TlPS₃ (Pmma, no. 51) was studied in ML-r2SCAN+rVV10, where its Young's modulus equals 21 GPa. Within ML-r2SCAN+rVV10, OsAl3 (P42/mnm) is found to have a Young's modulus of 214 GPa. Li₆YTl₃SiAu (Pm, no. 6) was studied in ML-r2SCAN, where its Young's modulus equals 59 GPa. Within ML-PBEsol, Ni₂BeSi₂ (P-3m1, no. 164) is found to have a Young's modulus of 256 GPa. Within ML-r2SCAN, Pu₂Ge (Pnma, no. 62) is found to have a Young's modulus of 68 GPa. LiC₄N₁₀H₁₀I₂ (P-1, no. 2) was studied in ML-r2SCAN+rVV10, where its Young's modulus equals 20 GPa. RbLa₃HfTiO₉ (P2₁/m, no. 11) was studied in ML-PBEsol, where its Young's modulus equals 115 GPa. Within ML-r2SCAN+rVV10, Ga₆Fe₇Ni₇Hg₁₆Te₂₄ (P-1, no. 2) is found to have a Young's modulus of 43 GPa. K3WN3 (Cc) was studied in ML-r2SCAN+rVV10, where its Young's modulus equals 50 GPa. Within ML-r2SCAN, MnFe₃Ge₂ (Pmma, no. 51) is found to have a Young's modulus of 160 GPa. Within ML-r2SCAN, Ti6CuSb6 (P-62m) is found to have a Young's modulus of 137 GPa. Y₂S (P6₃/mmc, no. 194) was studied in ML-r2SCAN, where its Young's modulus equals 91 GPa.